Surrogate-model predictions

Co2MnGa(110)/Pt3Si(11-1); ML-estimated r²SCAN+rVV10; W_sep 3.76 J/m²
Im-3 IrSb3(110) on Pa-3 RuTe2(110); ML-estimated r²SCAN+rVV10; W_sep 1.6 J/m²
rutile-type TiO2(101) covered by Li(110); ML-estimated r²SCAN+rVV10 (remark: this method failed a lab check: a work of adhesion's change between two substrates); W_sep 2.07 J/m²
TaB2(0001)/TaON(100); ML-estimated r²SCAN+rVV10 (remark: this method failed a lab check: work of separation); W_sep 2.97 J/m²
R-3c InF3(11-20) on P-3m1 MgBe2N2(0001); ML-estimated r²SCAN+rVV10; W_sep 0.87 J/m²
TaIr3(110)/Pd2B(101); ML-estimated r²SCAN+rVV10; W_sep 4.56 J/m²
K2O(110)/KYS2(10-14); ML-estimated r²SCAN+rVV10; W_sep 0.81 J/m²
GaAs(100)/CaF2(110); ML-estimated r²SCAN+rVV10; W_sep 0.63 J/m²